Estimated by a model fitted to DFT

Compound & Symmetry & System & Theory & Migration barrier [eV] \\
\hline
SiC & P63mc & P in interstitial configuration, q = 0, 4H & ML-predicted r2SCAN & 1.43 \\